Estimates, from a fitted model

# ML-estimated Hill shear modulus [GPa]; ML-estimated Debye characteristic temperature [K]; ML-estimated coefficient of thermal conductivity [W/(m K)]; ML-estimated energy of formation [eV/atom]; ML-estimated melting point T_m [K]
Zr$_{0.4}$Sc$_{0.6}$C$_{0.967}$ = 124 680 22.1 -0.85 2798
PMoFe = 142 570 9.7 -0.54 1845
CuSiN2 = 93 630 16.4 -0.51 1566
Bi$_{0.0564}$Fe$_{0.8836}$O = 52 440 3.68 -1.46 1523
Re$_{5}$GeSb$_{2}$ = 80 260 7.9 0.10 1817
TaPO$_{4}$ = 52 400 3.85 -2.78 1430
As$_{2}$H$_{4}$Mg$_{2}$Se$_{9}$ = 10.2 190 1.58 -0.37 616
Ni2SeK2O5 = 28.0 350 2.31 -1.47 1344
CuMoH$_{2}$O$_{5}$ = 24.2 350 2.35 -1.42 897
Ho0.72La1.28Ni7 = 53 320 15.8 -0.31 1533
Zr$_{2}$Al$_{0.61}$Bi$_{0.39}$C = 88 430 18.5 -0.85 2321
Sn0.032In0.768Co6.32W0.88 = 80 370 13.7 0.03 1469
CsLuF4 = 20.6 230 1.83 -3.94 1238
In$_{8}$Ni = 14.3 160 36.8 -0.10 509
Nb$_{0.238}$Lu$_{0.714}$B$_{2}$ (P6/mmm) = 194 670 56 -0.88 2976
Mn$_{0.8}$Zn$_{0.2}$AlCu$_{2}$ (Fm$\bar{3}$m) = 51 350 35.6 -0.19 1191
Zn$_{3}$Bi$_{2}$ (P$\bar{3}$m1) = 14.2 150 1.92 -0.02 719
La$_{2}$CuNi = 11.9 160 10.0 -0.24 947
Zn$_{3}$Fe$_{4}$CuF$_{16}$ = 32.8 390 2.78 -2.50 1152
Cs$_{2}$PdO$_{2}$ = 20.2 200 1.56 -1.20 1106
Ni2TeAs4 (Pnma) = 45.0 280 13.0 -0.25 1018
TiSi$_{0.582}$Ge$_{0.388}$ = 92 570 10.5 -0.74 1979
Ag3P = 25.1 200 26.3 0.03 953
TaTiCr = 62 330 20.3 -0.06 1993